A machine-learned model estimated all of the following values to approximate the stated functional; they are not calculations or measurements. Some random noise has been added.

The energy of segregation (dopant at the optimal interface site minus dopant in the semiconductor) for one P atom in place of a host Si atom at the Si(001) face beneath a layer of amorphous Ga0.7La0.3O1.5 (remark: an idealized interface; a learned potential made the glass), according to ML-predicted r2SCAN, is -0.8 eV.
We report the ML-predicted HSE06 neutral binding energy (referenced to the two isolated neutral defects, positive if pairing is favoured) for the In-on-B substitution and Sn at a site normally held by B in adjacent positions in the zinc-blende BAs lattice as about 0.5 eV.
Method: ML-predicted HSE06; property: neutral complex binding energy; structure: substitutional Mn on the Ge site immediately neighbouring Zr on the Ge sublattice in SiGe, ordered as zinc blende (the real alloy is random); value: about 0.9 eV.
For the impurity-modified work of separation for the interface between Y(0001) and rock salt-type MgO(001) containing a sheet density of 6.8e14 S atoms per cm² (remark: not checked against measurements), the ML-predicted r2SCAN value is 0.5 J/m².
ML-predicted r2SCAN+rVV10 predicts the work of separation (relaxed separated slabs minus the joined interface, per unit area, with the impurity on its preferred side) for Rh(111) in contact with PdCoO2(01-12) (delafossite structure) across an interface containing 11.6 F atoms per square nanometre (remark: this method has passed no lab check, and failed one on pairs that react) to be 1.92 J/m².
Evaluating the defect-defect binding energy for an extra Ag atom on the monolayer immediately neighbouring the Sb_W substitutional defect in monolayer WS2 (remark: all defects neutral) with ML-predicted HSE06 gives about 2.2 eV.
ML-predicted HSE06 | a monovacancy with one B and one In substituted in its first shell in Si | total binding energy (fully separated minus clustered, neutral charge states throughout) | about 2.90 eV
With exchange and correlation described by ML-predicted HSE06, the pairwise binding energy for the nearest-neighbour pair of a substitutional P atom and one Bi atom in place of a host Ge atom in germanium (remark: all defects neutral) is 0.29 eV.
According to ML-predicted HSE06, the total cluster binding energy for a vacancy whose nearest neighbours include one Si and one Mg in Ge (remark: all defects neutral) equals 1.9 eV.
Entry for an extra S atom between lattice sites located at the Si(001)/Ti2Ga3 boundary (remark: an idealized interface): ML-predicted r2SCAN solute segregation energy (energy with the dopant at its preferred interface site less that with it in the semiconductor) = -4.3 eV.
